* Ti$_{3}$SiC$_{2}$/ZnTe(110) metal-semiconductor junction: ML-r²SCAN energy per unit interface area -0.56 J m-2